Estimates, from a fitted model

# ML-estimated band gap [electron-volts]; ML-estimated enthalpy of formation ΔH_f [eV/atom]; ML-estimated Young's modulus [GPa]
Ba₂Gd₀.₄La₀.₆HoSe₅, 2.15 -2.21 64
YbKGeS₄, 2.06 -1.39 38.1
NaBi₀.₉Cl₀.₁F₆, 3.82 -2.13 16.6
AgAsLi₂, 0.90 -0.54 79
CdTeBiI₃, 1.60 -0.48 24.8
Tb₁.₆Eu₀.₄SO₂, 2.59 -3.50 152
Ba6Se0.6S5O0.4, 3.34 -2.39 63
AuNa₃B₄O₉, 2.65 -2.22 62